Calculated results with some random noise added

The Hf_Al-Si_Al pair in wurtzite AlN (P63mc) was studied in approximate HSE06, where its ε(+1/0) − E_V equals 4.92 eV.